Values estimated by a neural network for materials that may not exist (not calculations).

With ML-HSE06, we obtain for K₂As₂P₆S₁₅ (space group P1̄) an estimated band gap of 3.12 eV.